Surrogate-model predictions

At the estimated HSE06 level, a complex of B substituting for Ga and a Ta atom occupying a Ga site in hexagonal GaN shows a binding energy, neutral complex from neutral partners of 0.34 eV.
At the ML-estimated HSE06 level, the Be_Si-Co_C complex in 3C-SiC shows a fixed-charge binding energy for Be_Si(0) + Co_C(+2) → Be_Si–Co_C(+2) of 3.72 eV.
According to ML-estimated HSE06, carbon replacing a sulfur atom paired with a selenium atom occupying a sulfur site in zinc-blende ZnS has a stabilization energy of the pair in C_S(-1) + Se_S(0) → C_S–Se_S(-1) of 0.23 eV.
At the estimated HSE06 level, P substituting for As paired with interstitial N in zinc-blende AlAs in F-43m shows a reaction energy gain for P_As(0) + N_i(+1) → P_As–N_i(+1) of 0.49 eV.
According to ML-predicted HSE06, interstitial N beside a C_Se substitution in cubic ZnSe has a binding energy associated with C_Se(-1) + N_i(0) → C_Se–N_i(-1) of 1.8 eV.
At the surrogate HSE06 level, F on O's site next to interstitial O in alpha-Al2O3 in R-3c shows an energy released by the reaction F_O(+1) + O_i(0) → F_O–O_i(+1) of 0.27 eV.
According to ML-HSE06, the nearest-neighbour pair of the W-on-Al substitution and a vacant O site in rhombohedral LaAlO3 has a binding energy (positive if they attract) (W_Al(+1) + v_O(0) → W_Al–v_O(+1)) of 1.06 eV.
According to ML-estimated HSE06, the As_Si substitutional defect as a nearest neighbour of one Na atom in an interstitial position in diamond cubic Si in Fd-3m has a binding energy (Fermi level at mid-gap) of -0.46 eV.
At the ML-predicted HSE level, interstitial K next to interstitial vanadium (V, which isn't a vacancy) in α-quartz SiO2 in P3221 shows a pair binding energy for (K_i-vanadium_i) (q = +1) from K_i (q = +1) + vanadium_i (q = 0) (> 0 is attractive) of 0.51 eV.
At the ML-HSE06 level, the B_Cd-Na_Cd pair in zinc-blende CdTe shows a binding energy (positive if they attract) (Fermi level at the valence band's top) of 0.46 eV.
At the ML-predicted HSE06 level, the Ba_Sn-Mg_Sn pair in rutile SnO2 shows a binding energy (positive if they attract) (Ba_Sn(0) + Mg_Sn(0) → Ba_Sn–Mg_Sn(0)) of 2.28 eV.
According to ML-estimated HSE06, interstitial Na paired with one Ga atom in place of a host N atom at nearest-neighbour distance in 2H-AlN has a binding energy with pair and constituents neutral of 3.07 eV.
At the ML-predicted HSE06 level, the Lu_Si-Sc_Hf complex in zircon-type HfSiO4 shows a binding energy evaluated at mid-gap of -0.27 eV.
At the ML-predicted HSE06 level, a H_i interstitial beside an extra, interstitial fluorine atom in BN in F-43m shows a neutral binding energy of 4.95 eV.
According to ML-predicted HSE06, the Zr vacancy next to the Sc_Zr substitutional defect in HfZrO4 in Pc (an ordered alloy) has a binding energy (positive if they attract) (Sc_Zr(-1) + v_Zr(-4) → Sc_Zr–v_Zr(-5)) of -0.48 eV.
At the ML-HSE06 level, F substituting for As with a single Ga vacancy as its nearest neighbour in CuAu-I ordered InGaAs2 in P-4m2 (an ordered alloy) shows a defect-pair binding energy for F_As(+2) + v_Ga(-3) → F_As–v_Ga(-1) of 2.74 eV.
At the estimated HSE06 level, a Zr_O substitution paired with an extra, interstitial Co atom in monoclinic ZrO2 shows a binding energy (positive if they attract) (Zr_O(-1) + Co_i(0) → Zr_O–Co_i(-1)) of 1.27 eV.
At the surrogate HSE06 level, Ti on Ge's site next to interstitial H in alpha-quartz GeO2 in P3121 shows a binding energy for E_F pinned at the conduction band's bottom of 0.59 eV.
At the ML-HSE06 level, a carbon atom at an interstitial site next to a Cl_i interstitial in ZrSiO4 in I41/amd shows a binding energy of the complex formed via C_i(0) + Cl_i(0) → C_i–Cl_i(0) of 1.4 eV.
At the ML-HSE06 level, P substituting for O adjacent to a single Ca atom replacing Hf in monoclinic HfO2 shows an equilibrium binding energy at the conduction band's bottom of -0.48 eV.
At the ML-estimated HSE06 level, B on Sn's site next to B on Sn's site in litharge-type SnO shows a binding energy of the pair in charge state 0 of 0.9 eV.
At the ML-estimated HSE06 level, a Mo atom occupying a W site next to Se substituting for S in tungstenite (WS2) in P63/mmc shows a binding energy (positive if they attract) (Mo_W(0) + Se_S(0) → Mo_W–Se_S(0)) of -0.1 eV.
At the ML-estimated HSE06 level, Si on the Ti sublattice and substitutional Ga on the Ti site side by side in rutile TiO2 in P42/mnm shows an association energy for Ga_Ti(-1) + Si_Ti(0) → Ga_Ti–Si_Ti(-1) of 0.08 eV.
At the ML-estimated HSE06 level, a complex of substitutional Cl on the O site and Lu occupying one Sc site at nearest-neighbour separation in bixbyite Sc2O3 shows a binding energy (attraction positive) for Cl_O(+3) + Lu_Sc(0) → Cl_O–Lu_Sc(+3) of 0.07 eV.